crystal, theory, remark, mass density [g/cm3]
Zn0.4Hf0.34Zr0.26OxNy glass (N/(N+O) = 0.39), ML-r2SCAN+rVV10, a learned potential made the glass, 7.31
"In2O3-ZnO-WO3 glass (42.9 mol% ZnO and 14.3 mol% WO3, balance In2O3)", ML-r2SCAN+rVV10, a learned potential made the glass, 6.71
amorphous Mg48La31Ti21 oxide, ML-r2SCAN+rVV10, a learned potential made the glass, 4.60
Ge33Se17Si31Te19 glass, ML-r2SCAN+rVV10, a learned potential made the glass, 4.38
Al0.54Hf0.46OxNy glass (N/(N+O) = 0.3), ML-r2SCAN+rVV10, a learned potential made the glass, 6.74
"WO3-SiO2 glass (25 mol% SiO2, balance WO3)", ML-r2SCAN+rVV10, a learned potential made the glass, 4.72
Ga41Si59 glass, ML-r2SCAN+rVV10, a learned potential made the glass, 4.34
"ZrO2-Al2O3-La2O3 glass (22.2 mol% Al2O3 and 8.5 mol% La2O3, balance ZrO2)", ML-r2SCAN+rVV10, a learned potential made the glass, 4.98
Ge59S8Te33 glass, ML-r2SCAN+rVV10, a learned potential made the glass, 5.23
Mo53W33Zr14 glass, ML-r²SCAN, a learned potential made the glass, 12.15
"SnO2-Ga2O3-Li2O glass (16.3 mol% Ga2O3 and 14.4 mol% Li2O, balance SnO2)", ML-r2SCAN+rVV10, a learned potential made the glass, 5.75
amorphous B72Al28 oxynitride with 44% N, ML-r2SCAN+rVV10, a learned potential made the glass, 2.33